Estimated by a model fitted to DFT

Compound; Theory; Remark; Result
Ga(010)–CrB-type YSi(111) interface; estimated r2SCAN+rVV10; this method has passed no lab check, and failed one on pairs that react; work of separation (WoS) 1.76 J m⁻²
Fm-3m PbSe(111) on Fm-3m Cs2TeCl6(111); estimated r2SCAN+rVV10; -; work of interfacial separation 0.2 J m⁻²
NbAs(001) (I4_1md)/NbSe3(001) (P2_1/m) interface; estimated r2SCAN+rVV10; -; work of interfacial separation 3.51 J m⁻²
NbGe2(0001) (P6_222)/TiB2(10-12) (P6/mmm) interface; estimated r2SCAN+rVV10; -; work of interfacial separation 3.4 J m⁻²
BiOBr(001) (P4/nmm)/Cu2ZnSnS4(100) (I-4) interface; estimated r2SCAN+rVV10; -; work of interfacial separation 0.21 J m⁻²
ZrB2(10-11) (P6/mmm)/ZrO2(110) (Fm-3m) interface; estimated r2SCAN+rVV10; this method failed a lab check: work of separation; work of interfacial separation 2.01 J m⁻²
Fm-3m Rh(100) on P42/mnm SnO2(100); estimated r2SCAN+rVV10; this method failed a lab check: work of separation; work of interfacial separation 2.05 J m⁻²
Ta2N(10-10) (P-31m)/TbZn(110) (Pm-3m) interface; estimated r2SCAN+rVV10; -; work of interfacial separation 3.16 J m⁻²